| compound | method | remark | E$_{v}$(first layer) - E$_{v}$(second layer) [eV] |
|---|---|---|---|
| β-Al$_{1.25}$In$_{0.5}$Ga$_{0.25}$O$_{3}$–β-Al$_{0.75}$Ga$_{1.25}$O$_{3}$ heterointerface grown on β-Al$_{0.25}$Ga$_{1.75}$O$_{3}$(001) | an ML model of a dielectric-dependent hybrid+SOC | this method failed a lab check | -0.01 |
| K$_{0.5}$Na$_{0.5}$Ta$_{0.75}$Nb$_{0.25}$O$_{3}$–K$_{0.5}$Ag$_{0.5}$NbO$_{3}$ heterointerface grown on NdScO$_{3}$(001) | an ML model of a dielectric-dependent hybrid+SOC | this method failed a lab check | -0.37 |
| LaAl$_{0.75}$Sc$_{0.25}$O$_{3}$–SrTi$_{0.25}$Ge$_{0.75}$O$_{3}$ heterointerface grown on YLuO$_{3}$(001) | an ML model of a dielectric-dependent hybrid+SOC | this method failed a lab check | -0.20 |
| β-Al0.25Ga1.75O3/β-Al1.25In0.25Ga0.5O3 on β-AlIn0.5Ga0.5O3(−201) | an ML model of a dielectric-dependent hybrid+SOC | this method failed a lab check | 0.16 |
| β-Al$_{0.5}$Ga$_{1.5}$O$_{3}$–β-Al$_{0.75}$In$_{0.25}$GaO$_{3}$ heterointerface grown on β-In$_{0.25}$Ga$_{1.75}$O$_{3}$(010) | an ML model of a dielectric-dependent hybrid+SOC | this method failed a lab check | 0.07 |
| BaZr$_{0.25}$Ti$_{0.75}$O$_{3}$–SrZr$_{0.75}$Hf$_{0.25}$O$_{3}$ heterointerface grown on CaZrO$_{3}$(001) | an ML model of a dielectric-dependent hybrid+SOC | this method failed a lab check | 0.59 |
| La$_{0.5}$Bi$_{0.5}$YO$_{3}$–La$_{0.5}$Y$_{0.5}$Sc$_{0.5}$Lu$_{0.5}$O$_{3}$ heterointerface grown on SrGeO$_{3}$(001) | an ML model of a dielectric-dependent hybrid+SOC | this method failed a lab check | 0.76 |
| CaZrO$_{3}$–Ba$_{0.5}$Ca$_{0.5}$Sn$_{0.25}$Ge$_{0.75}$O$_{3}$ heterointerface grown on SrTiO$_{3}$(001) | an ML model of a dielectric-dependent hybrid+SOC | this method failed a lab check | -0.09 |
| K$_{0.5}$Ag$_{0.5}$NbO$_{3}$–NaSbO$_{3}$ heterointerface grown on KTaO$_{3}$(001) | an ML model of a dielectric-dependent hybrid+SOC | this method failed a lab check | 0.90 |
| LaScO$_{3}$–Sr$_{0.5}$Pb$_{0.5}$SnO$_{3}$ heterointerface grown on LaInO$_{3}$(001) | an ML model of a dielectric-dependent hybrid+SOC | this method failed a lab check | -0.38 |
| β-Al$_{1.5}$In$_{0.5}$O$_{3}$–β-Ga$_{2}$O$_{3}$ heterointerface grown on β-Al$_{0.75}$Ga$_{1.25}$O$_{3}$($\bar{2}$01) | an ML model of a dielectric-dependent hybrid+SOC | this method failed a lab check | 0.01 |
| BaTiO$_{3}$–AgSbO$_{3}$ heterointerface grown on SrTiO$_{3}$(001) | an ML model of a dielectric-dependent hybrid+SOC | this method failed a lab check | -0.27 |
| Y$_{0.5}$Bi$_{0.5}$LuO$_{3}$–SrZrO$_{3}$ heterointerface grown on SrTiO$_{3}$(001) | an ML model of a dielectric-dependent hybrid+SOC | this method failed a lab check | 1.64 |
| β-Al$_{0.5}$In$_{0.25}$Ga$_{1.25}$O$_{3}$–β-Al$_{0.5}$Ga$_{1.5}$O$_{3}$ heterointerface grown on β-Al$_{1.5}$In$_{0.5}$O$_{3}$(001) | an ML model of a dielectric-dependent hybrid+SOC | this method failed a lab check | 0.03 |
| BiLuO$_{3}$–La$_{0.5}$Bi$_{0.5}$In$_{0.5}$Y$_{0.5}$O$_{3}$ heterointerface grown on PrScO$_{3}$(001) | an ML model of a dielectric-dependent hybrid+SOC | this method failed a lab check | 0.28 |
| β-Al$_{1.25}$In$_{0.25}$Ga$_{0.5}$O$_{3}$–β-Al$_{0.25}$Ga$_{1.75}$O$_{3}$ heterointerface grown on β-AlGaO$_{3}$(010) | an ML model of a dielectric-dependent hybrid+SOC | this method failed a lab check | -0.16 |
| SrZr0.5Hf0.5O3/SrSnO3 on Ba0.5Ca0.5Sn0.75Ti0.25O3(001) | an ML model of a dielectric-dependent hybrid+SOC | this method failed a lab check | 0.23 |
| PbHf$_{0.25}$Sn$_{0.75}$O$_{3}$–SrZr$_{0.75}$Sn$_{0.25}$O$_{3}$ heterointerface grown on SrSnO$_{3}$(001) | an ML model of a dielectric-dependent hybrid+SOC | this method failed a lab check | 1.14 |
| LaSc$_{0.75}$Lu$_{0.25}$O$_{3}$–KNbO$_{3}$ heterointerface grown on SrZr$_{0.25}$Ti$_{0.75}$O$_{3}$(001) | an ML model of a dielectric-dependent hybrid+SOC | this method failed a lab check | 0.23 |
| K$_{0.5}$Na$_{0.5}$TaO$_{3}$–LaAl$_{0.25}$Sc$_{0.75}$O$_{3}$ heterointerface grown on KNbO$_{3}$(001) | an ML model of a dielectric-dependent hybrid+SOC | this method failed a lab check | -0.12 |
| NaSbO$_{3}$–KTa$_{0.5}$Sb$_{0.5}$O$_{3}$ heterointerface grown on LaSc$_{0.25}$In$_{0.75}$O$_{3}$(001) | an ML model of a dielectric-dependent hybrid+SOC | this method failed a lab check | -0.02 |
| β-AlIn0.5Ga0.5O3/β-Al0.5In0.25Ga1.25O3 on β-Ga2O3(−201) | an ML model of a dielectric-dependent hybrid+SOC | this method failed a lab check | 0.08 |
| β-Al1.25Ga0.75O3/β-Ga2O3 on β-AlIn0.25Ga0.75O3(010) | an ML model of a dielectric-dependent hybrid+SOC | this method failed a lab check | -0.07 |
| LaScO$_{3}$–PbSnO$_{3}$ heterointerface grown on Sr$_{0.5}$Pb$_{0.5}$SnO$_{3}$(001) | an ML model of a dielectric-dependent hybrid+SOC | this method failed a lab check | -0.61 |